- monolayer PtTe2 on Sn(101): ML-r2SCAN+rVV10 work of adhesion W_adh for rigid separation 0.53 J m-2